Output of a DFT surrogate for real and hypothetical materials (not first-principles results).

According to ML-r²SCAN, Ba2SrAu6 [Immm] has a resistivity ρ at 300 K of 25.3 uOhm cm.
According to ML-r²SCAN, Sc3Ti2Ga13Ni4 [P21] has a resistivity ρ at 300 K of 45.2 uOhm cm.
According to ML-r²SCAN, Pd2Sc3 [P-3m1] has a resistivity ρ at 300 K of 39.4 uOhm cm.
At the ML-GGA-PBEsol level, Cr2VTe4 [C2/m] shows a resistivity ρ at 300 K of 104 uOhm cm.
At the ML-r²SCAN level, Fe2CoNi2Te [P63/m] shows a resistivity ρ at 300 K of 28.6 uOhm cm.
At the ML-r²SCAN level, YNi4As2 [P42/mnm] shows a resistivity ρ at 300 K of 37.7 uOhm cm.
According to ML-GGA-PBEsol, MnFeAg6 [P4/mmm] has a resistivity ρ at 300 K of 7.6 uOhm cm.
According to ML-r²SCAN, NbPd4 [I4/m] has a resistivity ρ at 300 K of 27.5 uOhm cm.
At the ML-r²SCAN level, Sc3AsS2 [Immm] shows a resistivity ρ at 300 K of 21.7 uOhm cm.
According to ML-r²SCAN, Y2ScCu4Si4 [Immm] has a resistivity ρ at 300 K of 20.0 uOhm cm.
At the ML-GGA-PBEsol level, MnPt3 [Pm-3m] shows a resistivity ρ at 300 K of 10.1 uOhm cm.
At the ML-r²SCAN level, Ca2InS [Cmcm] shows a resistivity ρ at 300 K of 51 uOhm cm.
According to ML-r²SCAN, Ti4SiB7 [Cmcm] has a resistivity ρ at 300 K of 14.4 uOhm cm.
According to ML-GGA-PBEsol, Co6Ge2Si [Amm2] has a resistivity ρ at 300 K of 86 uOhm cm.
At the ML-GGA-PBEsol level, MgB [Cmcm] shows a resistivity ρ at 300 K of 6.6 uOhm cm.
At the ML-r²SCAN level, Y2ZrCo9 [R-3m] shows a resistivity ρ at 300 K of 69 uOhm cm.
According to ML-r²SCAN, Ca11In9Cu2Rh2 [Cc] has a resistivity ρ at 300 K of 64 uOhm cm.
According to ML-r²SCAN, ScHfN2 [Amm2] has a resistivity ρ at 300 K of 15.9 uOhm cm.
At the ML-GGA-PBEsol level, Mn3Co4Sn [I4/mmm] shows a resistivity ρ at 300 K of 37.9 uOhm cm.
According to ML-GGA-PBEsol, Nb5GeS5 [C2/m] has a resistivity ρ at 300 K of 94 uOhm cm.
According to ML-r²SCAN, SrIn5 [P6/mmm] has a resistivity ρ at 300 K of 36.3 uOhm cm.
According to ML-r²SCAN, TbSnS [Cmcm] has a resistivity ρ at 300 K of 25.0 uOhm cm.
At the ML-r²SCAN level, CaZr5V6C7N4 [Ima2] shows a resistivity ρ at 300 K of 68 uOhm cm.
At the ML-r²SCAN level, Y2B3C2 [Cmmm] shows a resistivity ρ at 300 K of 23.0 uOhm cm.